formula; space group; functional; remark; result
orthorhombic Ca2Ge; Pnma; ML-r2SCAN+rVV10; -; enthalpy of formation -0.8 eV atom⁻¹
Pm-3n Mo3Ge(100) on P63mc CdSe(10-10); -; ML-r2SCAN+rVV10; this method failed a lab check; separation work 1.8 J/m2
Ho4CdS7; Cm; ML-r²SCAN; -; enthalpy of formation -2.1 eV atom⁻¹
crystalline MgMo deposited on a-ZrO2; -; ML-r²SCAN; a learned potential made the glass; rigid work of separation 2.8 J/m2